Properties predicted by machine learning for known or invented materials (not calculations).

* TiIr/6H-SiC (0001) Schottky junction: ML-r2SCAN meta-GGA areal energy density of the interface 1.4 J/m^2
* WSi2 (110)/ML SnS2 junction: ML-r²SCAN+rVV10 energy per unit area to separate the interface into unrelaxed slabs 3.2 J/m^2